Ta2Ag3Cs6SbTe12 in C2/c, no. 15, neutral Sb-site vacancy, Sb-rich
functional: ML-r2SCAN+rVV10
defect formation energy: 1.89 eV

4H-SiC–amorphous Dy2O3 interface
functional: ML-r2SCAN with hybrid band edges
remark: a learned potential made the glass; this method failed a lab check; 4f levels left out
electron barrier: -0.31 eV

Al2CuAs2S4 in P3m1, no. 156
functional: ML-r2SCAN meta-GGA
bulk modulus: 40.8 GPa

bilayer MoO3
functional: ML-r2SCAN+rVV10
remark: this method failed a lab check
work of separation: 0.381 J/m²

P4/nmm LaOF(001) on C2221 Y3TaO7(110)
functional: ML-r2SCAN+rVV10 with HSE06 band edges
valence offset (film less substrate): 0.15 eV

Re(0001)/corundum-structured In2O3(11−20)
functional: ML-r2SCAN+rVV10 with HSE06 band edges
electron barrier: -0.51 eV

Ga2CuRh in Fm-3m, no. 225
functional: ML-r2SCAN+rVV10
energy of formation: -0.33 eV per atom

Ni2Au3Zn4 in C2/m
functional: ML-r2SCAN meta-GGA
plasma frequency: 6.32 eV